Surrogate-model predictions

Zr5Al3C (0001)/rhombohedral Al2O3 (0001) interface; surrogate r2SCAN+rVV10 (remark: this method failed a lab check: work of separation); work of separation: 2.6 J/m²
Ru (0001)–orthorhombic perovskite-structured LaInO3 (010) interface; surrogate r2SCAN+rVV10 (remark: this method failed a lab check: a work of adhesion's change between two substrates); work of separation: 2.35 J/m²